Output of a DFT surrogate for possibly hypothetical materials (not calculations).

When a substitutional Li impurity at the Hg site ($\mathrm{Li_{Hg}}$) in HgSe (mercury selenide) (P3$_{2}$21, trigonal) is calculated with an ML model of the study of a defect (r2SCAN+rVV10, against HSE06's band edges) (remark: further charges may be stable), the defect formation energy at mid-gap under the most favorable growth conditions is 0.32 eV.
When Ga on the S site ($\mathrm{Ga_{S}}$) in ordered Ga$_{0.5}$Al$_{0.5}$Se$_{0.5}$S$_{0.5}$ (P6$_{3}$mc, hexagonal) (in the growth that favours it most) is calculated with ML-r2SCAN with HSE06 band edges (remark: further charges may be stable), the ΔH$_{f}$ (E$_{F}$ = E$_{VBM}$ + E$_{g}$/2) is 1.94 eV.
We ran ML-r2SCAN+rVV10 with HSE06 band edges on Li on Cd's site in CdTe (F-43m) (in the growth that favours it most) (remark: further charges may be stable) and found that its ΔH$_{f}$ (E$_{F}$ = E$_{VBM}$ + E$_{g}$/2) is 0.19 eV.
When a substitutional F impurity at the O site ($\mathrm{F_{O}}$) in Sb$_{2}$OS$_{2}$ (antimony oxysulfide) (P-1, triclinic) (in the growth that favours it most) is calculated with ML-r2SCAN+rVV10 with HSE06 band edges (remark: further charges may be stable), the ΔH$_{f}$ (E$_{F}$ = E$_{VBM}$ + E$_{g}$/2) is -0.04 eV.